# Learned estimates of DFT results for possibly hypothetical materials (not calculations)

Formula  Functional  Remark  Formation energy [eV per atom]
amorphous C52B29N19 at 2.801 g/cm³  ML-r2SCAN+rVV10  a learned potential made the glass  0.08